Machine-learning estimates, not calculations

compound; functional; remark; result
P63/mmc CrSb(0001) on Fm-3m YN(100); estimated r2SCAN+rVV10; this method failed a lab check: work of separation; separation work 2 J/m²
As2S3(010)/ThSe2(101) stack; estimated r2SCAN+rVV10; -; separation work 0.33 J/m²
HfRu(100)/Th(111) stack; estimated r2SCAN+rVV10; -; separation work 5.12 J/m²
Pnma NdGaO3(001) on F-43m ScPtSb(110); estimated r2SCAN+rVV10; -; separation work 1.76 J/m²
K(110)/OsB2(210) (ruthenium diboride structure) stack; estimated r2SCAN+rVV10; this method has passed no lab check, and failed one on pairs that react; ideal work of separation (W_sep) 1.35 J/m²
Cmcm Nb2B3(010) on Pm-3m BaMoO3(100); estimated r2SCAN+rVV10; -; separation work 3.1 J/m²
P63/mmc Sr(10-11) on Cmcm TaB(001); estimated r2SCAN+rVV10; -; separation work 1.94 J/m²
RhSi(110)/CuBr(110) stack; estimated r2SCAN+rVV10; this method failed a lab check: work of separation; separation work 0.9 J/m²
F-43m HoAuSn(110) on Pm-3m KMgH3(110); estimated r2SCAN+rVV10; -; separation work 1.37 J/m²
Ta2N(10-10)/BaS(100) stack; estimated r2SCAN+rVV10; this method failed a lab check: work of separation; separation work 1.37 J/m²
ZrNi3(10-10)/Sn(100) stack; estimated r2SCAN+rVV10; -; separation work 2.89 J/m²
Ni3Si(100)/YB12(100) stack; estimated r2SCAN+rVV10; -; separation work 4.71 J/m²
In(001)/NdS(100) stack; estimated r2SCAN+rVV10; -; separation work 0.87 J/m²
YZn(110)/HfPdSn(110) stack; estimated r2SCAN+rVV10; this method failed a lab check: work of separation; separation work 2.82 J/m²
P-3m1 Ta2C(01-11) on P6/mmm SrAg5(10-10); estimated r2SCAN+rVV10; -; separation work 2.15 J/m²
I41md NbP(001) on P21/m TiS3(10-1); estimated r2SCAN+rVV10; this method failed a lab check: work of separation; separation work 3.79 J/m²